Surrogate-model predictions

## bixbyite In2O3, defect pair of indium-site tin and indium-site copper
ML-predicted DFT-HSE06 results
remark: shallow levels aren't counted
E(+/0) - E_VBM: 0.95 eV

## zinc-blende SiGe in F-43m, Ca on Ge's site next to interstitial Na, an ordered alloy
surrogate DFT-HSE06 results
remark: shallow levels aren't counted
E(0/-) - E_VBM: 0.29 eV

## alpha-Al2O3 in R-3c, Fe on Al's site next to Hf on Al's site
ML-DFT-HSE06 results
remark: shallow levels aren't counted
E(+/0) - E_VBM: 3.43 eV

## alpha-quartz SiO2 in #154, defect pair of silicon-site calcium and oxygen-site carbon
ML-predicted DFT-HSE06 results
remark: shallow levels aren't counted
E(3-/4-) - E_VBM: 6.95 eV

## beta-Si3N4, defect pair of silicon-site niobium and silicon-site beryllium
ML-predicted DFT-HSE06 results
remark: shallow levels aren't counted
E(-/2-) - E_VBM: 4.44 eV

## h-BN in #194, defect pair of boron-site yttrium and nitrogen on the boron site
ML-predicted DFT-HSE06 results
remark: shallow levels aren't counted
E(+/0) - E_VBM: 2.14 eV

## wurtzite AlN in P63mc, Ga on Al's site next to Na on Al's site
ML-DFT-HSE06 results
remark: shallow levels aren't counted
E(0/-) - E_VBM: 1.2 eV

## anatase TiO2 in I41/amd, Fe on Ti's site next to interstitial Li
surrogate DFT-HSE06 results
remark: shallow levels aren't counted
E(3+/2+) - E_VBM: 0.51 eV

## orthorhombic Si2N2O in #36, defect pair of silicon-site cadmium and oxygen-site carbon
estimated DFT-HSE06 results
remark: shallow levels aren't counted
E(+/0) - E_VBM: 1.33 eV

## monoclinic ordered Hf0.5Zr0.5O2 in #7, defect pair of hafnium-site rhenium and hafnium-site boron, ordered alloy
estimated DFT-HSE06 results
remark: shallow levels aren't counted
E(4+/3+) - E_VBM: 0.35 eV

## beta-Ga2O3 in #12, defect pair of interstitial oxygen and gallium-site strontium
ML-estimated DFT-HSE06 results
remark: shallow levels aren't counted
E(0/-) - E_VBM: 2 eV

## zircon-type HfSiO4, defect pair of a silicon vacancy defect and hafnium-site copper
ML-DFT-HSE06 results
remark: shallow levels aren't counted
E(0/-) - E_VBM: 0.9 eV

## 4H-SiC, defect pair of silicon-site selenium and silicon-site silver
estimated DFT-HSE06 results
remark: shallow levels aren't counted
E(0/-) - E_VBM: 1.74 eV

## C in Fd-3m, interstitial Ni next to interstitial O
ML-DFT-HSE06 results
remark: shallow levels aren't counted
E(+/0) - E_VBM: 1.98 eV

## zircon (ZrSiO4), defect pair of a lithium interstitial defect and a hydrogen interstitial defect
ML-estimated DFT-HSE06 results
remark: shallow levels aren't counted
E(0/2-) - E_VBM: 6.27 eV

## CuAu-I ordered InGaAs2 in P-4m2, Al on Ga's site next to W on Ga's site, an ordered alloy
ML-estimated DFT-HSE06 results
remark: shallow levels aren't counted
E(2+/+) - E_VBM: 0.22 eV